- amorphous Zr64La27Si9 oxide: ML-r2SCAN+rVV10 (remark: a learned potential made the glass) Young's modulus (Y) 112 GPa